| Compound | Space group | System | Theory | Defect formation energy [eV] |
|---|---|---|---|---|
| Ga3LaN4 | Cm, #8 | neutral vacancy on the N sublattice, N-rich | ML-r2SCAN meta-GGA | 1.55 |
| FePO4 | P-1 | neutral Fe vacancy, Fe-rich | ML-r2SCAN+U | 8.91 |
| Ag2BeIn2S5 | C2221, #20 | neutral vacancy on the S sublattice, S-rich | ML-r2SCAN+rVV10 | 1.85 |
| CuTiZr | P4/nmm, #129 | neutral vacancy on the Ti sublattice, Ti-rich | ML-r2SCAN meta-GGA | 2.63 |
| Ni3Si6U2 | Cmmm, #65 | neutral vacancy on the U sublattice, U-rich | ML-r2SCAN meta-GGA | 3.17 |
| Ir5Nb2Ni | Amm2, #38 | neutral vacancy on the Ni sublattice, Ni-rich | ML-r2SCAN meta-GGA | 1.99 |
| AgGeO5Sb | C2/c, #15 | neutral vacancy on the O sublattice, O-rich | ML-HSE06 hybrid DFT | 2.78 |
| RuSe2 | C2/c, #15 | neutral vacancy on the Se sublattice, Se-rich | ML-r2SCAN meta-GGA | 3.24 |
| AsGa2P | P-4m2, #115 | neutral vacancy on the Ga sublattice, Ga-rich | ML-r2SCAN meta-GGA | 4.20 |
| Y13TlGe5S30 | P3 | neutral S vacancy, S-rich | ML-r2SCAN meta-GGA | 1.53 |
| Zr2CoGe2 | C2/m | neutral Co vacancy, Co-rich | ML-r2SCAN meta-GGA | 0.89 |
| Hf3MoN6 | P21/m, #11 | neutral vacancy on the N sublattice, N-rich | ML-r2SCAN meta-GGA | 1.12 |
| Pb2Te3 | R-3m, #166 | neutral vacancy on the Pb sublattice, Pb-rich | ML-r2SCAN meta-GGA | 1.42 |
| CoO7P2Zn | P-1, #2 | neutral vacancy on the O sublattice, O-rich | ML-r2SCANh | 4.55 |
| Al4Sn3Sr11 | Fm-3m, #225 | neutral vacancy on the Sn sublattice, Sn-rich | ML-r2SCAN meta-GGA | 2.91 |
| Rb3SrLi3Be2Te6 | I4mm | neutral Be vacancy, Be-rich | ML-r2SCAN+rVV10 | 1.96 |
| LiNb3O8 | Cmcm, #63 | neutral vacancy on the O sublattice, O-rich | ML-r2SCAN meta-GGA | 5.11 |
| BiGa3Li12O16 | R3m, #160 | neutral vacancy on the O sublattice, O-rich | ML-r2SCAN meta-GGA | 0.40 |
| As2CePd3 | C2/m, #12 | neutral vacancy on the Ce sublattice, Ce-rich | ML-r2SCAN meta-GGA | 4.23 |
| Al2Au3Sr2 | Cmcm, #63 | neutral vacancy on the Sr sublattice, Sr-rich | ML-r2SCAN meta-GGA | 2.31 |
| MnSiZn | I4/mmm, #139 | neutral vacancy on the Mn sublattice, Mn-rich | ML-r2SCAN meta-GGA | 1.24 |
| CV2 | Pnma, #62 | neutral vacancy on the C sublattice, C-rich | ML-r2SCAN meta-GGA | 3.15 |
| AuN8Pt7Sn3Ti21 | Pm-3m, #221 | neutral vacancy on the Pt sublattice, Pt-rich | ML-r2SCAN meta-GGA | 2.71 |
| N8Sn6Sr | Imm2, #44 | neutral vacancy on the Sr sublattice, Sr-rich | ML-r2SCAN meta-GGA | 6.49 |
| Ga14Mo5O36 | C2, #5 | neutral vacancy on the O sublattice, O-rich | ML-r2SCAN meta-GGA | 3.13 |
| NaO6ScSe2 | Pnma, #62 | neutral vacancy on the Na sublattice, Na-rich | ML-r2SCAN meta-GGA | 5.10 |
| MgRu2Sb | Fm-3m | neutral Sb vacancy, Sb-rich | ML-r2SCAN+rVV10 | 4.66 |
| CrNbZr | Imma, #74 | neutral vacancy on the Cr sublattice, Cr-rich | ML-r2SCAN meta-GGA | 2.06 |
| BiISrZn | P-3m1, #164 | neutral vacancy on the I sublattice, I-rich | ML-r2SCAN+rVV10 | 3.14 |
| CuNbSn | I4/mmm, #139 | neutral vacancy on the Cu sublattice, Cu-rich | ML-r2SCAN meta-GGA | 0.64 |
| AcK3I6 | P21/c | neutral I vacancy, I-rich | ML-r2SCAN+rVV10 | 3.55 |
| SrPtAg2 | Cmcm | neutral Ag vacancy, Ag-rich | ML-r2SCAN meta-GGA | 0.64 |